Q: What does ML-r2SCAN with HSE06's shift give for amorphous Si-Ca-B-O-N (cation ratio Si:Ca:B = 45:43:12, N/(N+O) = 0.17) (remark: a learned potential made the glass; this method failed a lab check)?
A: The predicted optical band gap (Tauc) is 5.55 eV.

Task: estimate the ML-r2SCAN with HSE06's shift result for amorphous Li–Sb–Te–Se (19 at.% Li, 21 at.% Sb, 35 at.% Te and 25 at.% Se) (remark: a learned potential made the glass; this method failed a lab check).
Answer: predicted optical band gap (Tauc) 1.08 eV

Task: estimate the ML-r2SCAN with HSE06's shift result for amorphous Sr-Al-O-N (cation ratio Sr:Al = 64:36, N/(N+O) = 0.42) (remark: a learned potential made the glass; this method failed a lab check).
Answer: predicted optical band gap (Tauc) 2.81 eV

Task: estimate the ML-r2SCAN with HSE06's shift result for amorphous Sn–Ta–Te (27 at.% Sn, 3 at.% Ta and 70 at.% Te) (remark: a learned potential made the glass; this method failed a lab check).
Answer: predicted optical band gap (Tauc) 0.34 eV

Task: estimate the ML-r2SCAN with HSE06's shift result for amorphous Ge–Te–Se (34 at.% Ge, 4 at.% Te and 62 at.% Se) (remark: a learned potential made the glass; this method failed a lab check).
Answer: predicted optical band gap (Tauc) 1.36 eV

Task: estimate the ML-r2SCAN with HSE06's shift result for amorphous HfGaNbO$_x$ (Hf:Ga:Nb = 62:28:10) (remark: a learned potential made the glass; this method failed a lab check).
Answer: predicted optical band gap (Tauc) 4.51 eV

Q: What does ML-r2SCAN with HSE06's shift give for amorphous Ti46Sn27Ta18Ba9 oxide (remark: a learned potential made the glass; this method failed a lab check)?
A: The predicted optical band gap (Tauc) is 4.13 eV.

Task: estimate the ML-r2SCAN with HSE06's shift result for amorphous Ge–As–Se (26 at.% Ge, 16 at.% As and 58 at.% Se) (remark: a learned potential made the glass; this method failed a lab check).
Answer: predicted optical band gap (Tauc) 1.46 eV

Q: What does ML-r2SCAN with HSE06's shift give for amorphous AlLaSiO$_x$ (Al:La:Si = 41:37:22) (remark: a learned potential made the glass; this method failed a lab check)?
A: The predicted optical band gap (Tauc) is 6.15 eV.

Q: What does ML-r2SCAN with HSE06's shift give for amorphous SiCaTaO$_x$ (Si:Ca:Ta = 49:47:4) (remark: a learned potential made the glass; this method failed a lab check)?
A: The predicted optical band gap (Tauc) is 6.10 eV.

Q: What does ML-r2SCAN with HSE06's shift give for non-crystalline Si$_{0.96}$Ti$_{0.04}$O$_{x}$ (remark: a learned potential made the glass; this method failed a lab check)?
A: The predicted optical band gap (Tauc) is 5.56 eV.

Task: estimate the ML-r2SCAN with HSE06's shift result for amorphous Ga–Sb (45 at.% Ga and 55 at.% Sb) (remark: a learned potential made the glass; this method failed a lab check).
Answer: predicted optical band gap (Tauc) 0.41 eV

Task: estimate the ML-r2SCAN with HSE06's shift result for amorphous InSiZrSnO$_x$ (In:Si:Zr:Sn = 34:29:22:15) (remark: a learned potential made the glass; this method failed a lab check).
Answer: predicted optical band gap (Tauc) 3.88 eV

Task: estimate the ML-r2SCAN with HSE06's shift result for amorphous BiPbBaO$_x$ (Bi:Pb:Ba = 47:43:10) (remark: a learned potential made the glass; this method failed a lab check).
Answer: predicted optical band gap (Tauc) 2.81 eV

Q: What does ML-r2SCAN with HSE06's shift give for amorphous AlPLiO$_x$ (Al:P:Li = 68:18:14) (remark: a learned potential made the glass; this method failed a lab check)?
A: The predicted optical band gap (Tauc) is 6.19 eV.

Task: estimate the ML-r2SCAN with HSE06's shift result for amorphous TaBaO$_x$ (Ta:Ba = 96:4) (remark: a learned potential made the glass; this method failed a lab check).
Answer: predicted optical band gap (Tauc) 4.66 eV

Task: estimate the ML-r2SCAN with HSE06's shift result for amorphous Ge–Sb–Te–Se (57 at.% Ge, 5 at.% Sb, 25 at.% Te and 13 at.% Se) (remark: a learned potential made the glass; this method failed a lab check).
Answer: predicted optical band gap (Tauc) 0.39 eV

Q: What does ML-r2SCAN with HSE06's shift give for amorphous La–Sc–Sb–Se (26 at.% La, 22 at.% Sc, 12 at.% Sb and 40 at.% Se) (remark: a learned potential made the glass; this method failed a lab check)?
A: The predicted optical band gap (Tauc) is 2.04 eV.

Task: estimate the ML-r2SCAN with HSE06's shift result for amorphous Si–Sb–Se (17 at.% Si, 38 at.% Sb and 45 at.% Se) (remark: a learned potential made the glass; this method failed a lab check).
Answer: predicted optical band gap (Tauc) 0.90 eV

Q: What does ML-r2SCAN with HSE06's shift give for amorphous SnZnBO$_x$ (Sn:Zn:B = 59:28:13) (remark: a learned potential made the glass; this method failed a lab check)?
A: The predicted optical band gap (Tauc) is 2.45 eV.

Q: What does ML-r2SCAN with HSE06's shift give for amorphous Si48Li44Ni8 oxide (remark: a learned potential made the glass; this method failed a lab check)?
A: The predicted optical band gap (Tauc) is 5.29 eV.

Task: estimate the ML-r2SCAN with HSE06's shift result for amorphous Bi-Al-W-O-N (cation ratio Bi:Al:W = 70:17:13, N/(N+O) = 0.29) (remark: a learned potential made the glass; this method failed a lab check).
Answer: predicted optical band gap (Tauc) 2.73 eV

Task: estimate the ML-r2SCAN with HSE06's shift result for amorphous Si82B18 oxynitride with 77% N (remark: a learned potential made the glass; this method failed a lab check).
Answer: predicted optical band gap (Tauc) 4.60 eV

Q: What does ML-r2SCAN with HSE06's shift give for amorphous MgSiTiZrO$_x$ (Mg:Si:Ti:Zr = 80:8:6:6) (remark: a learned potential made the glass; this method failed a lab check)?
A: The predicted optical band gap (Tauc) is 4.60 eV.